Estimated by a model fitted to DFT

3C-SiC (space group F-43m), Pd dopant on a Si site complexed with a Zn dopant on a C site; ML-estimated HSE (remark: shallow levels aren't counted); (+/2+) CTL above the VBM 0.17 eV
bixbyite In2O3 (space group Ia-3), Ca on In's site next to interstitial F; ML-estimated HSE (remark: shallow levels aren't counted); (2−/−) CTL above the VBM 1.56 eV